Rough figures, taken from calculations and perturbed at random

Within approximate HSE06, one La atom in place of a host Al atom and the C_O substitutional defect side by side in α-Al2O3 (remark: C_O–La_Al(+4) may not be converged; the host may rearrange around C_O–La_Al(+4); C_O(+4) may not be converged) is found to have an energy released by the reaction C_O(+4) + La_Al(0) → C_O–La_Al(+4) of 2.25 eV.